Task: estimate the ML-r2SCAN+rVV10 result for amorphous P₁₆S₅₀Se₁₃Si₂₁ (remark: a learned potential made the glass).
Answer: formation energy -0.4 eV/atom

Q: What does ML-r2SCAN+rVV10 give for a film of LiI(100) on Rb₂PtS₂(001) (remark: this method failed a lab check)?
A: The work of separation is 0.2 J/m².

Q: What does ML-r2SCAN, quasi-harmonic to first order give for TaNb₂P₃O₁₅ (space group I4/mmm)?
A: The mean linear thermal expansion at 300 K by r2SCAN is 2 10⁻⁶/K.

Q: What does ML-HSE06 hybrid DFT give for ordered Na₀.₅RbLi₀.₅O (space group Pnnm)?
A: The predicted band gap is 3.5 eV.